Values estimated by a neural network for possibly hypothetical materials (not first-principles results)

Zr2Mn3In10W5 (Pmna, No. 53)
functional: ML-r2SCAN meta-GGA
lowest bare plasma energy over all polarisations: 1.69 eV

La2RhS7 (P-4m2, No. 115)
functional: ML-r2SCAN meta-GGA
lowest bare plasma energy over all polarisations: 0.61 eV

Mg5Zn2In4 (Pbam, No. 55)
functional: ML-r2SCAN meta-GGA
lowest bare plasma energy over all polarisations: 5.94 eV

Ti3Nb2Al3 (Immm)
functional: ML-r2SCAN meta-GGA
lowest bare plasma energy over all polarisations: 2.21 eV

Ag2NiS4 (Imma, No. 74)
functional: ML-r2SCAN meta-GGA
lowest bare plasma energy over all polarisations: 2.10 eV

BaZn10Ga28NiPt14 (R-3m, No. 166)
functional: ML-r2SCAN meta-GGA
lowest bare plasma energy over all polarisations: 3.28 eV

Hf2Ni2Sn (P4/mbm, No. 127)
functional: ML-r2SCAN meta-GGA
lowest bare plasma energy over all polarisations: 2.43 eV

Ti4V6Ag7Ru4 (P-31m, No. 162)
functional: ML-r2SCAN meta-GGA
lowest bare plasma energy over all polarisations: 1.84 eV